crystal & space group & method & α_V/3 at 300 K [ppm/°C] \\
\hline
GeAs2Se4 & R-3m, #166 & ML-r2SCAN meta-GGA & 22 \\